Output of a DFT surrogate (not first-principles results):

[ML-r2SCAN+rVV10] Sr3LaSbTe2S (R3m): magnetic moment = 0.000 μB per atom
[ML-PBEsol] orthorhombic CaSc4Ga4Ni3 (Pmm2, No. 25): magnetic moment = 0.000 μB per atom
[ML-r2SCAN+U] cubic SrMn4F12 (Im-3m, No. 229): magnetic moment = 1.033 μB per atom
[ML-r2SCAN] monoclinic Zr6Ir2N (Cm, No. 8): magnetic moment = 0.001 μB per atom
[ML-r2SCAN] cubic Mn3Zn5Fe6Ir3Ru3 (F-43m, No. 216): magnetic moment = 0.346 μB per atom
[ML-r2SCAN+U] AuAgF3 (P213): magnetic moment = 0.002 μB per atom
[ML-r2SCAN+rVV10] trigonal Cs3TlW2S8 (P-3m1, No. 164): magnetic moment = 0.000 μB per atom
[ML-r2SCAN] Sc4Si (P-1): magnetic moment = 0.013 μB per atom
[ML-r2SCAN] Rb4V2O7 (P212121): magnetic moment = 0.000 μB per atom
[ML-r2SCAN] tetragonal Hf5Ti5As18 (P4/n, No. 85): magnetic moment = 0.000 μB per atom
[ML-r2SCAN+rVV10] hexagonal Gd3Co2Te7 (P-62m, No. 189): magnetic moment = 0.002 μB per atom
[ML-r2SCANh] monoclinic Ga31Ge16BS16 (P2, No. 3): magnetic moment = 0.000 μB per atom
[ML-r2SCAN] tetragonal ZrFeZn5 (P4/mmm, No. 123): magnetic moment = 0.000 μB per atom
[ML-PBEsol] trigonal Hf3C3N (P-3m1, No. 164): magnetic moment = 0.000 μB per atom
[ML-r2SCAN] U4Ag2GeS10 (P321): magnetic moment = 0.402 μB per atom
[ML-r2SCAN] Cu2ZnGe2 (P3m1): magnetic moment = 0.000 μB per atom